Surrogate-model predictions

formula & method & work per unit area to separate the interface into two free surfaces [J/m²] \\
\hline
Cmcm TaB(001) on Fm-3m PaN(100) & estimated r²SCAN+rVV10 & 2.8 \\